Q: What does an ML model of a learned potential give for non-crystalline Al₀.₆₂Sc₀.₂₉Nb₀.₀₅Si₀.₀₄Ox?
A: The density is 3.34 g/cm³.

Task: estimate the ML model of a learned potential result for amorphous Si67Al33 oxide.
Answer: density 2.33 g/cm³